Within ML-r²SCAN+rVV10, the Mg2GeO4(110)/MgSb2O6(100) interface (remark: this method failed a lab check) is found to have an ideal work of separation (W_sep) of 2.92 J m⁻².

A neutral vacancy on the aluminum sublattice in ordered PdIn0.25Al0.75 (Cmmm, no. 65) (Al-rich regime) was studied in ML-DFT-r2SCAN, where its defect formation energy equals 1.30 eV.

Te on Mg's site in Mg3BeTe4 (F-43m) was studied in ML-r²SCAN with HSE06 band edges (remark: further charges may be stable), where its charge-state transition level (0/−1) referenced to the VBM equals 1.85 eV.

the In0.9375Al0.0625As0.375P0.625–Zn0.375Cd0.625Se0.625Te0.375 heterointerface (substrate: InAs(001)) was studied in ML-HSE06 + SOC (remark: this method failed a lab check), where its valence-band offset (first layer minus the second layer) equals 0.21 eV.

bilayer V2RuSe2 was studied in ML-r²SCAN+rVV10 (remark: this method failed a lab check), where its work of adhesion (Wad) equals 0.398 J m⁻².

a (001)-oriented ZrTa4V2B6C surface (Cmmm, no. 65) was studied in ML-DFT-r2SCAN, where its surface energy equals 3.49 J m⁻².

CsCuS (Cmcm, no. 63) was studied in ML-r²SCAN+rVV10, where its G-modulus equals 6.6 GPa.

melt-quenched amorphous Te49In34Ag17 was studied in ML-r²SCAN with HSE06's shift (remark: a learned potential made the glass; this method failed a lab check), where its estimated band gap energy by the Tauc method equals 0.69 eV.

amorphous Si88Mg12 oxide was studied in ML-r²SCAN+rVV10 (remark: a learned potential made the glass), where its mass density ρm equals 2.31 g cm⁻³.

Within ML-RPBE, the (101) surface of K2SiSe3 (P-1) is found to have an energy of hydrogen adsorption with the revised Perdew–Burke–Ernzerhof (RPBE) functional of 1.30 eV.

Within ML-r²SCAN+rVV10, C6Br2NCl5 (Cc) (remark: without LO-TO splitting) is found to have a highest-frequency Γ mode without LO–TO splitting of 1740 1/cm.

Ca6Mn5ZnCo2O19 (P2/c, no. 13) was studied in ML-r²SCAN+U, where its formation energy equals -2.38 eV atom⁻¹.

Within an ML model of a dielectric-dependent hybrid + SOC, the β-Sc2O3–β-Al0.25In0.25Ga1.5O3 heterointerface (substrate: β-Al0.5In0.25Ga1.25O3(−201)) (remark: this method failed a lab check) is found to have a conduction-band offset (second layer minus the first layer) of -1.19 eV.

Mn2Ge3As3 (I-43m, no. 217) was studied in ML-DD-RSH-CAM with spin-orbit coupling, where its estimated energy gap equals 0.77 eV.

amorphous Zn75P18Bi7 oxide was studied in ML-r²SCAN+rVV10 (remark: a learned potential made the glass), where its Young's modulus E equals 76 GPa.

MgZrF4 (Cmcm, no. 63) was studied in ML-DFT-r2SCAN, where its bulk modulus B0 equals 65 GPa.